Estimated by a model fitted to DFT

ML-predicted r2SCAN+rVV10 predicts that P6222 NbSi2(10-10) on P4/mmm MnPt(001) has a work of separation W$_{sep}$ of 3.49 J m⁻².